Estimates for ideal, clean interfaces

crystal & method & remark & work of separation [J/m²] \\
\hline
Pt(111) on SrVO3(110) (cubic perovskite structure) & ML-r2SCAN+rVV10 & this method has passed no lab check, and failed one on pairs that react & 1.3 \\
V$_{6}$Si$_{5}$(110) [Ibam]/palladium(100) [Fm$\bar{3}$m] junction & ML-r2SCAN+rVV10 & - & 4.63 \\
NdCd(100) [Pm$\bar{3}$m]/tungsten carbide (10$\bar{1}$1) [P$\bar{6}$m2] junction & ML-r2SCAN+rVV10 & - & 3.55 \\
Fm-3m MgS(100) on F-43m BeTe(110) & ML-r2SCAN+rVV10 & - & 0.22 \\